AlGaAs2(100) [zincblende (110)]/MgB7(001) was studied in ML-r2SCAN+rVV10 with HSE06 band edges, where its valence offset (film less substrate) equals 0.39 eV.
Within ML-r2SCAN+rVV10 with HSE06 band edges, BaMg2Sb2(0001)/KErTe2(0001) (remark: 4f levels left out) is found to have a valence offset (film less substrate) of -0.89 eV.
R-3m CdCl2(0001) on P21/m PbTi3O7(001) was studied in ML-r2SCAN+rVV10 with HSE06 band edges, where its valence offset (film less substrate) equals -2.03 eV.
Within ML-r2SCAN+rVV10 with HSE06 band edges, MgMoO4(110)/Ge(110), fit 2 is found to have a valence offset (film less substrate) of -4.09 eV.
Within ML-r2SCAN+rVV10 with HSE06 band edges, Fm-3m BaO(100) on Pmc21 ScAlN2(010) [wurtzite (10-10)] is found to have a valence offset (film less substrate) of -1.14 eV.
SrS(100)/Rb2Se(110) was studied in ML-r2SCAN+rVV10 with HSE06 band edges, where its valence offset (film less substrate) equals -0.50 eV.
Within ML-r2SCAN+rVV10 with HSE06 band edges, AlPO4(10-10)/LiCoO2(0001) is found to have a valence offset (film less substrate) of -4.85 eV.
C2/m As2Te3(001) on C2/c SrGa4O7(100) was studied in ML-r2SCAN+rVV10 with HSE06 band edges, where its valence offset (film less substrate) equals 2.46 eV.
Within ML-r2SCAN+rVV10 with HSE06 band edges, CdAs2O6(10-11)/PbF2(111) is found to have a valence offset (film less substrate) of -0.72 eV.
CrGeTe3(0001)/MgGeP2(110) was studied in ML-r2SCAN+rVV10 with HSE06 band edges, where its valence offset (film less substrate) equals 0.44 eV.
Within ML-r2SCAN+rVV10 with HSE06 band edges, P21/c Pb2O3(100) on Fd-3m Mg2GeO4(110) is found to have a valence offset (film less substrate) of 1.41 eV.
Within ML-r2SCAN+rVV10 with HSE06 band edges, La2O2Se(01-11)/AgCoO2(10-10) is found to have a valence offset (film less substrate) of 0.77 eV.
MgIn2S4(100)/Ba3TiS5(001) was studied in ML-r2SCAN+rVV10 with HSE06 band edges, where its valence offset (film less substrate) equals -1.47 eV.
Within ML-r2SCAN+rVV10 with HSE06 band edges, PbS(111)/CuBS2(101) is found to have a valence offset (film less substrate) of 0.72 eV.
AlN(10-10)/Y3TaO7(100) was studied in ML-r2SCAN+rVV10 with HSE06 band edges, where its valence offset (film less substrate) equals 0.62 eV.
RbMnF3(100)/InAs(100) was studied in ML-r2SCAN+rVV10 with HSE06 band edges, where its valence offset (film less substrate) equals -1.84 eV.
Within ML-r2SCAN+rVV10 with HSE06 band edges, F-43m ZnSe(110) on P4/nmm NdSF(001) (remark: 4f levels left out) is found to have a valence offset (film less substrate) of 1.10 eV.
Within ML-r2SCAN+rVV10 with HSE06 band edges, MgI2(0001)/BiAlO3(11-20) is found to have a valence offset (film less substrate) of 0.58 eV.
Pm-3m RbCaF3(110) on R-3m RbLaS2(0001), fit 3 was studied in ML-r2SCAN+rVV10 with HSE06 band edges, where its valence offset (film less substrate) equals -5.58 eV.
Within ML-r2SCAN+rVV10 with HSE06 band edges, R-3 MnTiO3(10-14) on F-43m InSb(110), fit 2 is found to have a valence offset (film less substrate) of -2.04 eV.
Within ML-r2SCAN+rVV10 with HSE06 band edges, Ca2Si(001)/SrSiO3(10-1) is found to have a valence offset (film less substrate) of 5.33 eV.
Within ML-r2SCAN+rVV10 with HSE06 band edges, KLaO2(0001)/trigonal La2O3(0001) is found to have a valence offset (film less substrate) of 3.56 eV.
ZnTe(110)/BaZrO3(100) was studied in ML-r2SCAN+rVV10 with HSE06 band edges, where its valence offset (film less substrate) equals 2.11 eV.
Within ML-r2SCAN+rVV10 with HSE06 band edges, SnO2(101)/Y3TaO7(110) is found to have a valence offset (film less substrate) of -0.44 eV.
Within ML-r2SCAN+rVV10 with HSE06 band edges, R-3m NaHoS2(0001) on Pnma LaYO3(100) (remark: 4f levels left out) is found to have a valence offset (film less substrate) of 1.39 eV.
Within ML-r2SCAN+rVV10 with HSE06 band edges, CaMg2Sb2(0001)/CdAs2(100) is found to have a valence offset (film less substrate) of 0.42 eV.
Bi2GeTe4(0001)/ZnSb2O6(100) was studied in ML-r2SCAN+rVV10 with HSE06 band edges, where its valence offset (film less substrate) equals 3.22 eV.
R-3m BaNiF6(11-20) on Cmc21 Si2N2O(110) was studied in ML-r2SCAN+rVV10 with HSE06 band edges, where its valence offset (film less substrate) equals -2.40 eV.
Within ML-r2SCAN+rVV10 with HSE06 band edges, AlP(110)/Sb2Te3(0001) is found to have a valence offset (film less substrate) of -0.91 eV.
Within ML-r2SCAN+rVV10 with HSE06 band edges, NaHoS2(10-14)/hexagonal MoTe2(0001) (remark: 4f levels left out) is found to have a valence offset (film less substrate) of -0.62 eV.
Within ML-r2SCAN+rVV10 with HSE06 band edges, TiPtSn(110)/CaO(100) is found to have a valence offset (film less substrate) of 3.11 eV.
Within ML-r2SCAN+rVV10 with HSE06 band edges, Mg3Nb6O11(11-20)/MgSc2S4(110) is found to have a valence offset (film less substrate) of 1.67 eV.